Ga4Fe4Ni3Rh2 (P-43m, no. 215) was studied in ML-DFT (r2SCAN), where its interband imaginary permittivity ε″ at 1.25 eV equals 20.3.